Estimates, from a fitted model

Columns: ML-estimated highest Raman-active frequency [cm-1]; ML-estimated atomic volume Ω [Å³]; ML-estimated melting temperature [kelvin]
H8 N4 Rb1 Y1 (P4/n): 3423 11.30 695
LiCl0.3Br0.7: 212 19.87 809
O1 Sb1 Tm1 Zn1: 423 19.10 1682
La1 Li1 O8 Se2: 923 13.24 1130
HfSi3GeO10: 1132 13.28 1786
C1 Cd1 Cl1 K1 O3: 1421 16.45 1078
Al1 K1 S2: 500 25.1 1266
Cs2 Ge3: 264 35.6 854
C2 K1 Rh1: 1860 20.4 1172
Rb4O3: 537 23.7 849
Ba2 O5 Pt1 Sr1: 648 16.08 1992
LiAuSi₁.₇Mo₀.₃: 490 15.12 1184
TiCo2Ge2: 378 13.66 1512
Ba1 N2 Sn1: 689 18.14 1588
Mn1 Nd1 O4: 783 13.30 1701
I4/mmm SrFe2N2: 636 13.72 1742
Zn₀.₂₄Mn₂.₇₆O₄: 670 10.68 1746
Sr6Re2SeN6: 825 20.0 1730
Mg1 Mo1 O3: 743 10.57 1725
Ni1 O5 Sr1 Y2: 766 13.00 2280
Co2 O3: 675 8.95 1777
V₀.₁₂Ta₂.₈₈Co₁.₀₀₅S₆: 425 17.08 1614
Ga2 Hg2 S5: 414 22.8 1055
Au1 O3 Y1: 662 13.47 1747
Cu4 Ge4 Sm3: 246 18.05 1653
As1 Er1 O4 (I4₁/amd): 903 12.84 1966
Li3 Sb1 Se3: 343 22.1 888
B4O: 1213 7.54 2172
Ag8 C3 O13 S1: 1656 13.04 881
RbMg2V3O10: 1004 14.10 1217
Ag1 F6 I1: 594 16.01 409
Ca1 Ni4 Sb12: 233 23.0 1058